# Machine-learning estimates for known or invented materials

We ran ML-r2SCAN on a neutral oxygen-site vacancy in Ca2PtTiO6 (P21/c, monoclinic) (O-rich) and found that its formation energy is 3.14 eV. When a neutral oxygen-site vacancy in Ti4Li2O (Fd-3m, cubic) (O-rich) is calculated with ML-r2SCAN, the formation energy is 6.65 eV. We ran ML-r2SCAN+rVV10 on a neutral copper-site vacancy in Rb5CuAs2 (P63/mmc, hexagonal) (Cu-rich) and found that its formation energy is 0.66 eV. When a neutral oxygen-site vacancy in TlGaTeO6 (P-31c, trigonal) (O-rich) is calculated with ML-r2SCAN, the formation energy is 2.40 eV. We ran ML-r2SCAN on a neutral oxygen-site vacancy in TiPtSeO6 (Pa-3, cubic) (O-rich) and found that its formation energy is 2.09 eV. We ran ML-r2SCAN on a neutral silicon-site vacancy in Ir2NbSi (Cmcm, orthorhombic) (Si-rich) and found that its formation energy is 3.06 eV. We ran ML-r2SCAN on a neutral N vacancy in AcSc2N3 (Immm) (N-rich) and found that its formation energy is 2.88 eV. When a neutral rhodium-site vacancy in ScRh2 (Fd-3m, cubic) (Rh-rich) is calculated with ML-r2SCAN, the formation energy is 2.13 eV. When a neutral scandium-site vacancy in CsScS2 (C2/c, monoclinic) (Sc-rich) is calculated with ML-r2SCAN+rVV10, the formation energy is 7.83 eV. When a neutral Ga vacancy in Th4Ga2N (I41/amd) (Ga-rich) is calculated with ML-r2SCAN, the formation energy is 2.58 eV. When a neutral Sb vacancy in Sb2MoO6 (C2/c) (Sb-rich) is calculated with ML-r2SCAN, the formation energy is 4.87 eV. When a neutral arsenic-site vacancy in Nb7FeMo8As8 (C2/c, monoclinic) (As-rich) is calculated with ML-r2SCAN, the formation energy is 3.22 eV. We ran ML-r2SCAN on a neutral gallium-site vacancy in CuBe2GaSe4 (I-42m, tetragonal) (Ga-rich) and found that its formation energy is 3.13 eV. When a neutral tellurium-site vacancy in LaY2Te3 (P-3m1, trigonal) (Te-rich) is calculated with ML-r2SCAN+rVV10, the formation energy is 3.86 eV. When a neutral oxygen-site vacancy in K2Pa2V2Te2Pb2O19 (Ima2, orthorhombic) (O-rich) is calculated with ML-r2SCAN, the formation energy is 1.82 eV. When a neutral copper-site vacancy in V3Fe3Cu (Fd-3m, cubic) (Cu-rich) is calculated with ML-r2SCAN, the formation energy is 1.78 eV.